{"formula": "MgGeO3", "sg": "#63", "case": "substitutional antimony on the germanium site", "xc": "an ML model of the study of a defect (r2SCAN, against HSE06's band edges)", "remark": "further charges may be stable", "defect's formation energy in mid-gap, under the growth that favours it [eV]": 0.0}
{"formula": "β-Ga1.5In0.5O3/β-Ga1.75In0.25O3 interface on β-Al0.25Ga1.75O3(−201)", "xc": "an ML model of a dielectric-dependent hybrid + spin-orbit coupling", "remark": "this method failed a lab check", "electron barrier from the first layer into the second [eV]": 0.1}